{"formula": "Fe3Mg13S16", "sg": "I-4, no. 82", "case": "calculated at 300 K", "xc": "ML-r2SCAN", "κ_lat without phonon-isotope scattering [W/(m K)]": 8.4}
{"formula": "CuCd3O4", "sg": "Pmma", "xc": "ML-r2SCAN+U", "me* [m0]": 0.268}
{"formula": "Y36Mo5TeO72", "sg": "P-1", "xc": "ML-r2SCAN", "electronic dielectric permittivity εel (r2SCAN meta-GGA)": 4.25}
{"formula": "CeZrW2O10", "sg": "P-1", "xc": "ML-r2SCANh", "ε(0)": 18.4}
{"formula": "SrxPb1−xZrO3 (x = 0.5)/LaxBi1−xScO3 (x = 0.5), (001) orientation, at the in-plane lattice constant of NdScO3", "xc": "an ML model of a dielectric-dependent hybrid + SOC", "remark": "this method failed a lab check", "conduction band offset (La0.5Bi0.5ScO3 relative to Sr0.5Pb0.5ZrO3) [eV]": -0.49}
{"formula": "amorphous cobalt-boron (91 at.% Co and 9 at.% B)", "xc": "ML-r2SCAN", "remark": "a learned potential made the glass; the modulus is about 15% above a fully relaxed glass's", "Young's modulus [GPa]": 159}
{"formula": "Ca2Ag12Ga5", "sg": "R-3m", "xc": "ML-r2SCAN", "G [GPa]": 26.5}
{"formula": "amorphous As29Si8Se63", "xc": "ML-r2SCAN+rVV10", "remark": "a learned potential made the glass", "Young's modulus [GPa]": 13.6}
{"formula": "BaTiO3/AgTaxNb1−xO3 (x = 0.5), (001) orientation, at the in-plane lattice constant of AgNbO3", "xc": "an ML model of a dielectric-dependent hybrid + SOC", "remark": "this method failed a lab check", "valence band offset (BaTiO3 relative to AgTa0.5Nb0.5O3) [eV]": -0.37}
{"formula": "NiSnO3", "sg": "R-3", "xc": "ML-r2SCAN+U and HSE06", "optical dielectric constant": 4.18}
{"formula": "CaCu15Ni4Sb2SrY9", "sg": "P-1, no. 2", "xc": "ML-r2SCAN", "plasma frequency [eV]": 2.50}
{"formula": "In0.5Ga0.5As/In0.5625Al0.1875Ga0.25As on GaSb(001)", "xc": "ML-HSE06 + SOC", "remark": "this method failed a lab check", "valence band offset (In0.5Ga0.5As relative to In0.5625Al0.1875Ga0.25As) [eV]": 0.12}
{"formula": "amorphous Zr-Nb-Ba-O (cation ratio Zr:Nb:Ba = 68:20:12)", "xc": "ML-r2SCAN", "remark": "a learned potential made the glass", "total dielectric constant (electronic + ionic)": 21.8}
{"formula": "diamond (100)–LuSi interface", "xc": "ML-r2SCAN", "γ_int [J/m²]": 3.78}
{"formula": "LiAsSeS", "sg": "R-3", "xc": "ML-r2SCAN and r2SCAN+rVV10", "optical dielectric constant": 7.22}
{"formula": "ClF34K15Ni7", "sg": "I4/mmm, no. 139", "xc": "ML-r2SCAN", "me* [m0]": 10.1}
{"formula": "Si (110)–NiSb interface", "xc": "ML-r2SCAN", "γ_int [J/m²]": 0.55}
{"formula": "Mg35Ir", "sg": "P-6m2", "case": "(20-21) surface", "xc": "ML-r2SCAN", "workfunction [eV]": 3.71}
{"formula": "BeCa2Cs5F13Pb", "sg": "P-3m1, no. 164", "xc": "ML-r2SCAN", "estimated VBM–CBM gap [eV]": 5.83}
{"formula": "BiO6RuSi(11-22) surface", "sg": "P312, no. 149", "xc": "an ML model of the study of adsorption in HSE06+D4 (starting from r2SCAN's structures)", "energy of adsorption of CH3 from the D4-corrected HSE06 hybrid functional [eV]": -0.39}
{"formula": "Ba2CrCuO5Te", "sg": "Pnma, no. 62", "xc": "ML-r2SCANh", "remark": "without LO-TO splitting", "maximum zone-center phonon frequency (no LO-TO splitting) [cm⁻¹]": 747}
{"formula": "FeGe4La2Mn3", "sg": "P-4m2, no. 115", "xc": "ML-r2SCAN", "mean linear CTE at 300 K [ppm/°C]": 12.5}
{"formula": "InP", "sg": "F-43m, no. 216", "case": "As dopant on a P site", "xc": "an ML model of the study of a defect (r2SCAN+rVV10, against HSE06's band edges)", "remark": "further charges may be stable", "defect formation energy at mid-gap under the most favorable growth conditions [eV]": 0.04}
{"formula": "LiAlSi2N4", "sg": "Pc", "xc": "ML-r2SCAN and r2SCAN+rVV10", "optical dielectric constant": 4.05}
{"formula": "Ca8C4Se", "sg": "R-3m", "xc": "ML-r2SCAN", "remark": "without LO-TO splitting", "maximum zone-center phonon frequency (no LO-TO splitting) [cm⁻¹]": 876}
{"formula": "AlAu4Ga10La2Nd2(0001) surface", "sg": "R-3m, no. 166", "xc": "ML-r2SCAN", "γ_surf [J/m²]": 1.00}
{"formula": "MoTiZn2", "sg": "P4/mmm, no. 123", "case": "neutral Ti vacancy, titanium chemical potential at its upper limit", "xc": "ML-r2SCAN+rVV10", "energy of formation [eV]": 2.75}
{"formula": "Si1−xGex (x = 0.5625)/Si1−xGex (x = 0.25), (001) orientation, at the in-plane lattice constant of Si", "xc": "ML-HSE06 + SOC", "remark": "this method failed a lab check", "conduction band offset (Si0.75Ge0.25 relative to Si0.4375Ge0.5625) [eV]": -0.12}
{"formula": "O4TaY", "sg": "P2/c, no. 13", "case": "Zr dopant on an Y site", "xc": "ML-r2SCAN with HSE06 band edges", "remark": "further charges may be stable", "(+/0) charge transition level above the VBM [eV]": 4.85}
{"formula": "Zr3Ni6SiB2", "sg": "R-3m", "xc": "ML-r2SCAN", "G [GPa]": 99}
{"formula": "N2ZnZr", "sg": "I41/amd, no. 141", "xc": "ML-r2SCAN", "ε(0)": 77}
{"formula": "Al4O8Si(010) surface", "sg": "P21, no. 4", "xc": "ML-r2SCAN", "ionisation energy [eV]": 7.15}